ZrTe2(0001) on top of NbFeSb(110) was studied in ML-r2SCAN+rVV10 with HSE06 band edges (remark: this method failed a lab check), where its electron barrier equals 0.6 eV.
Ca3Ag8Al [R3m, rhombohedral] was studied in ML-r²SCAN, where its plasma frequency equals 4.0 eV.
non-crystalline Ta–Si–Zr–O (16.2 at.% Ta, 7.7 at.% Si, 6.7 at.% Zr and 69.4 at.% O) was studied in ML-r²SCAN (remark: a learned potential made the glass), where its static dielectric constant equals 14.
Within ML-r2SCAN+rVV10, Hf3GePb6Au2S15 [Pm, monoclinic] is found to have a predicted band gap of 1.0 eV.